These calculated values have been blurred a little, so none is exact.

Within approximate PBE0, the transition level ε(4+/3+) measured from the VBM for a Nb$_\text{Hf}$-C$_\text{O}$ pair in baddeleyite-type hafnium oxide comes to about 2.51 eV.
What does approximate HSE06 give for the transition level ε(+/0) measured from the VBM of Y on Hf's site next to interstitial F in monoclinic HfO2 (P21/c) (remark: Y_Hf–F_i(+1) can rearrange into a lower defect; Y_Hf–F_i(+1) is lower with its parts further apart; the host may rearrange around Y_Hf–F_i(+1); a lower state of Y_Hf–F_i(+1) may be missing; Y_Hf–F_i(0) can rearrange into a lower defect; the host may rearrange around Y_Hf–F_i(0); Y_Hf–F_i can rearrange into a lower defect)? 0.50 eV.
The acceptor ionization energy (0/-) obtained with approximate r2SCAN for a Be$_\text{C}$-Al$_\text{C}$ pair in diamond (carbon) is 1.16 eV.
For an O$_\text{C}$-Mg$_\text{C}$ pair in cubic diamond (carbon), the approximate HSE06 transition level ε(2+/+) measured from the VBM is 0.2 eV.
The approximate r2SCAN result for the transition level ε(0/2-) measured from the VBM of an Y$_\text{Hf}$-Y$_\text{Hf}$ pair in ordered Hf$_{0.5}$Zr$_{0.5}$O$_{2}$ (No. 7, an ordered alloy) is 0.2 eV.
